Crystal  Symmetry  System  Method  Remark  Result
BiGaO3/AgNbO3 interface (substrate: Ba0.5Pb0.5Zr0.5Sn0.5O3(001))  -  -  an ML model of a dielectric-dependent hybrid with spin–orbit coupling  this method failed a lab check  Ec(AgNbO3) - Ec(BiGaO3) -0.6 eV
hexagonal GdScO3 (11-20)  P63cm, #185  -  ML-DFT (r2SCAN)  -  VBM depth below vacuum 5.6 eV
a-YO0.8N0.47  -  -  ML-DFT (r2SCAN)  a learned potential made the glass  predicted gap with tail states 2.4 eV
La3GeTe2  Fddd  -  ML-DFT (r2SCAN)  -  room-temperature resistivity 32 uOhm cm
cubic Ra4SrSn5O15  P4332, #212  -  ML-HSE06 with spin-orbit coupling where it matters, averaged at 300 K, over all directions  -  HSE06 mean hole effective mass mh* 2.5 m0
MnPt3S4  P42/m  temperature: 300  ML-DFT (r2SCAN)  -  average lattice thermal conductivity κL at 300 K without isotope scattering (Boltzmann transport equation, r2SCAN) 15 W/(m K)
rhombohedral CaZnGa2InAs3S2  R3m, #160  -  ML-hybrid DFT (HSE06)  -  predicted E_gap 1.1 eV
a-Ge40Se30Te30  -  -  ML-r2SCAN+rVV10  a learned potential made the glass  Young modulus 23 GPa
Hf6Sn2GeS18  P21/c  -  ML-r2SCAN and r2SCAN+rVV10  -  high-frequency dielectric constant ε∞ 7.1
1L-PdSe2/ZrSiTe  -  -  ML-r2SCAN+rVV10 with HSE06 band edges  this method failed a lab check  electron injection barrier 1.2 eV
tetragonal KBS2O8  P4/ncc, #130  -  ML-DFT (r2SCAN)  -  shear modulus 19 GPa
monoclinic Pb2NpTeO8  C2/m, #12  -  ML-hybrid DFT (HSE06)  -  high-frequency dielectric constant ε∞ 4.7
cubic Zn21Cr2Mo (411)  Im-3m, #229  -  an ML model of the study of adsorption in HSE06 (starting from r2SCAN's structures)  -  OH adsorption energy (HSE06) -0.8 eV
tetragonal Mn3BeSe4 (101)  I-42m, #121  from the bulk band edges  ML-hybrid DFT (HSE06)  -  VBM depth below vacuum 6.6 eV
orthorhombic RbYCdS3 (150)  Cmcm, #63  from the bulk band edges  ML-hybrid DFT (HSE06)  -  VBM depth below vacuum 5.7 eV
a-Si0.54La0.23Zr0.23O1.47N0.28  -  -  ML-r2SCAN+rVV10  a learned potential made the glass  E_form -3.0 eV per atom
triclinic Sr12AlCuTe5S9  P-1, #2  -  ML-r2SCAN+rVV10  -  shear modulus 26 GPa
cubic NiF2 (111)  Fm-3m, #225  -  ML-r2SCAN+U  -  specific surface energy 0.7 J/m2
orthorhombic Cs2Hg2TeO2  Amm2, #38  -  ML-hybrid DFT (HSE06)  -  predicted E_gap 2.3 eV
trigonal Hf2MoZn3  P-3m1, #164  -  ML-DFT (r2SCAN)  -  shear modulus 56 GPa
trigonal Rb2Tl4O7 (0001)  P-31m, #162  -  ML-r2SCAN+rVV10  -  specific surface energy 0.6 J/m2
a-S59As30Si11  -  -  an ML model of a learned potential  -  density 2.5 g cm⁻³
a-S63Se28Ga9  -  -  ML-r2SCAN+rVV10  a learned potential made the glass  Young modulus 13 GPa
monoclinic HoY3O6  C2/c, #15  -  ML-DFT (r2SCAN)  -  high-frequency dielectric constant ε∞ 3.8